Crystal; Space group; Method; Electron mass (along c) [m_e]
CsSrPO4; Pna2_1; ML-r2SCAN meta-GGA; 0.48
PbScInCl6; P-31c; ML-r2SCAN+rVV10; 5.2
LiZnScSe3; Cmcm; ML-r2SCAN+rVV10; 1.68
HfBPO5; P3_121; ML-r2SCAN meta-GGA; 1.61
Tl2DyCl5; Pnma; ML-r2SCAN+rVV10; 1.36
ZnHPTeO6; P2_1; ML-r2SCAN meta-GGA; 2.07
Sr3LaIrO6; R-3c; ML-r2SCAN meta-GGA; 1.53
SrBr2F8; I-4; ML-r2SCAN meta-GGA; 5.4
Ni3ZrNb4O15; P4bm; ML-r2SCAN meta-GGA; 1.89
Sr2ZnF6; Cmce; ML-r2SCAN meta-GGA; 0.56
CsLuMo2O8; P-3m1; ML-r2SCAN meta-GGA; 5.9
Zn2RaGe2O7; P-42_1m; ML-r2SCAN meta-GGA; 0.36
Tl2PbMn6Br18; R-3; ML-r2SCAN meta-GGA; 6.7
As3NiInS7; P6_3; ML-r2SCAN meta-GGA; 3.7
AgZnSiO3(OH); P2_12_12_1; ML-r2SCAN meta-GGA; 0.47
NH4PdCl3; P-4m2; ML-r2SCAN+rVV10; 0.45
EuAl2Se4; Cccm; ML-r2SCAN meta-GGA; 0.81
CaSnS2; R-3m; ML-r2SCAN+rVV10; 0.58
Gd5O4F7; C2; ML-r2SCAN meta-GGA; 10.0
MoFeO3; C2/m; ML-r2SCAN+U; 8.6
Ho3As2Au3S9; P-1; ML-r2SCAN+rVV10; 0.73
Li2MnTiO4; Pnma; ML-r2SCAN+U; 4.8
CsK2Cu3As2; R-3m; ML-r2SCAN+rVV10; 0.62
Cs5YO4; Pmmn; ML-r2SCAN meta-GGA; 0.49